Properties predicted by machine learning for possibly hypothetical materials (not simulated directly).

formula  space group  theory  static dielectric constant
orthorhombic As₂O₅  Cmcm, orthorhombic  ML-r2SCAN and r2SCAN+rVV10  10
trigonal CsCo₃(SeO₃)₂H₆  P-3m1, trigonal  ML-r2SCAN+U and HSE06  6.2
chalcopyrite Al₀.₅Ga₀.₅P  -  ML-DFT-r2SCAN  10
SrBiFeSnO6  Pc  ML-r2SCAN+U and HSE06  35
YAg2F5  Pnma  ML-DFT-r2SCAN  11
monoclinic Sr₆Y₂Al₄O₁₅  C2, monoclinic  ML-r2SCANh  17
rhombohedral CsH₃F₄  R-3c, rhombohedral  ML-DFT-r2SCAN  5.8
KSn2HBrO3  P42/nmc  ML-DFT-HSE06  16
monoclinic Mg₂CoTa₂O₈  C2/c, monoclinic  ML-r2SCAN, with HSE06's ε∞  15
rhombohedral VHgIrClF₈  R-3, rhombohedral  ML-r2SCAN+U and HSE06  7
Sr2SnSe4  Ama2  ML-r2SCAN and r2SCAN+rVV10  12
NaGaTe2  Fdd2  ML-r2SCAN, with HSE06's ε∞  10
orthorhombic ordered Hg₀.₂₅Mg₀.₇₅Se  Pmn2₁, orthorhombic  ML-HSEsol  9
Y2HfMg2Zn5O12  P-3m1  ML-DFT-r2SCAN  13
monoclinic BaCo₂S₃  Pm, monoclinic  ML-r2SCAN+rVV10 and PBEsol+U  19
triclinic Sr₃Cu₂Mo₄O₁₆  P-1, triclinic  ML-r2SCAN+U, with HSE06's ε∞  11
tetragonal ThTiO₄  I4₁/a, tetragonal  ML-DFT-r2SCAN  24
tetragonal BaCd₂WN₄  I-42m, tetragonal  ML-B3LYP  15
monoclinic Gd₂ZnTiO₆  P2₁/c, monoclinic  ML-r2SCAN, with HSE06's ε∞  31
HfV3O9  Cmc21  ML-r2SCAN+U and HSE06  11
orthorhombic Ca₂AcNbN₄  Pmn2₁, orthorhombic  ML-DFT-r2SCAN  13
orthorhombic Ba₂Ta₂O₇  Cmc2₁, orthorhombic  ML-DFT-r2SCAN  51
monoclinic KRbAuI₅  C2/m, monoclinic  ML-r2SCAN and r2SCAN+rVV10  9
monoclinic LaPr₃Br₄O₄  P2₁/c, monoclinic  ML-DFT-r2SCAN  14